# Estimates from a network trained on simulations

According to ML-r²SCAN+rVV10, KLiMgSiS₄ (space group No. 29) (remark: without LO-TO splitting) has an ω_max(Γ) of 565 1/cm.
According to ML-HSE06 + spin-orbit coupling, the MgTeSe (Se content 75%)/Ge heterojunction on Ge(110) (remark: this method failed a lab check) has a conduction-band edge of Ge above that of MgTe₀.₂₅Se₀.₇₅ of -0.2 eV.